Estimates, from a fitted model

Columns: ML-estimated highest phonon frequency [cm⁻¹]; ML-estimated mean atomic volume [Å³]; ML-estimated bulk modulus [GPa]; ML-estimated Debye temperature [K]
Pt2N2O: 1000, 12.79, 150, 276
Ba<sub>2</sub>RhC<sub>2</sub>: 1400, 23.8, 53, 215
Ca(VS<sub>3</sub>)<sub>2</sub>: 470, 20.5, 40, 289
Sr<sub>2</sub>MgMoS<sub>6</sub>: 450, 22.4, 56, 285
Li<sub>4</sub>ReN<sub>3</sub>: 880, 10.88, 60, 444
BaNd2BeTe5: 350, 31.1, 42, 193
Cs<sub>0.95</sub>Tl<sub>0.05</sub>Te<sub>2</sub>Cl: 210, 38.5, 15, 129
Cr<sub>4</sub>Ru<sub>2</sub>O<sub>9</sub>: 700, 10.07, 190, 542
FeY<sub>2</sub>O<sub>4</sub>: 660, 13.44, 140, 447
Cs<sub>0.99</sub>Rb<sub>0.01</sub>Br: 77, 39.9, 16, 146
Fe<sub>2</sub>IrO<sub>4</sub>: 670, 10.80, 190, 404
RbAgN<sub>2</sub>: 1500, 21.9, 22, 186
Cl5IO14 (P21/c): 1200, 16.03, 15, 205
TaB1.3Hf0.7: 670, 12.76, 250, 476
AuSe<sub>3</sub>O<sub>9</sub>F<sub>3</sub>: 1000, 15.04, 17, 196
CsCuF<sub>3</sub>: 520, 16.98, 30, 228
Li1.01Mn3Ni1.99O8: 680, 9.94, 150, 528
trigonal BaAlSnF (P3m1): 340, 24.8, 49, 254
tetragonal ZnBi<sub>2</sub>Se<sub>4</sub> (P4<sub>2</sub>/ncm): 200, 27.1, 36, 173
IrAsO<sub>4</sub>: 880, 11.40, 140, 395
Lu<sub>0.2</sub>Tb<sub>0.8</sub>H<sub>1.96</sub>N<sub>0.02</sub>: 1200, 11.71, 80, 388
F<sub>2</sub>: 1100, 15.15, 4.0, 157
RuAsO4: 880, 11.64, 100, 432
Cu<sub>2</sub>MgGeSe<sub>4</sub>: 310, 22.5, 64, 256
bismuth selenide chloride (BiSeCl): 230, 27.4, 30, 149
AgSiSe<sub>2</sub>: 470, 23.8, 36, 179
Fe3Mo(BrO2)3: 890, 19.36, 30, 227
BaSr4Au2S8: 370, 25.6, 45, 225
trigonal C<sub>2</sub>K<sub>2</sub>Rh (P-3m1): 1900, 23.6, 35, 249
TiReO₄: 760, 10.73, 210, 555
tetragonal MnC₂ (I4/mmm, tetragonal): 1500, 10.15, 120, 540
Ca<sub>0.9</sub>Sr<sub>0.1</sub>F<sub>2</sub>: 370, 13.76, 80, 483